ML estimates for real and hypothetical materials (not simulated directly).

| formula | space group | functional | result |
|---|---|---|---|
| tetragonal Co₅Ga₈ | P4/mmm | ML-DFT-PBEsol | tensile modulus 193 GPa |
| rhombohedral HfZrInFeNi₃₁ | R3m | ML-DFT-r2SCAN | spin polarisation of the current 61 % |
| rhombohedral Cs₄Ce₆GaAs₉O₃₈ | R3m | ML-DFT-r2SCAN | tensile modulus 70 GPa |
| orthorhombic TaOF₃ | P2₁2₁2₁ | ML-DFT-r2SCAN | maximum thickness-mode electromechanical coupling coefficient k_t² 0.70 % |